formula, space group, case, method, remark, result
ZrRuIrMn, Cmcm, -, ML-DFT (r2SCAN), -, ΔHf -0.6 eV per atom
HfS2 monolayer on a Co (10-10) electrode, -, -, ML-r2SCAN+rVV10, -, rigid work of separation 1.4 J/m^2
Fm-3m BaF2(110) on R-3 La4Ti3O12(0001), -, -, ML-r2SCAN+rVV10 with HSE06 band edges, -, valence-band offset (BaF2 minus La4Ti3O12) -2.8 eV
GaCu3Fe4O12, Im-3, T = 300 K, ML-r2SCAN+U, -, lattice contribution to thermal conductivity in the isotopically pure limit 4 W/mK
Hf3Mg3ZnGe5O20, P321, -, ML-DFT (r2SCAN), without LO-TO splitting, ω_max(Γ) 870 cm^-1
MoIr on ZnSe (110), -, -, ML-r2SCAN with HSE06 band edges, this method failed a lab check, electron barrier height 0.8 eV
α-In2Se3 monolayer (tetrahedral In down) on a TaSe2 electrode, -, -, ML-r2SCAN+rVV10, -, rigid work of separation 0.2 J/m^2
"TiB on Si (001), with segregated H", -, -, ML-DFT (r2SCAN), -, interface energy E_int 1.2 J/m^2
C7H6As4S3, P21, -, ML-hybrid DFT (HSE06), -, predicted bandgap 2.7 eV
(010)-oriented ZnRhGe2 surface, Pmc21, -, ML-DFT (r2SCAN), -, H2O adsorption energy (r2SCAN) -0.5 eV
MnH2TeO2F4, Pmn21, -, ML-DFT (r2SCAN), -, incompressibility 35 GPa
bilayer PdBrCl3, -, -, ML-r2SCAN+rVV10, this method failed a lab check, interlayer separation energy 0.24 J/m^2